Estimates from a network trained on simulations for materials that may not exist:

When amorphous zinc-tellurium-sulfur (18 at.% Zn, 66 at.% Te and 16 at.% S) is calculated with ML-r2SCAN+rVV10 (remark: a learned potential made the glass), the ⟨CN⟩ is 3.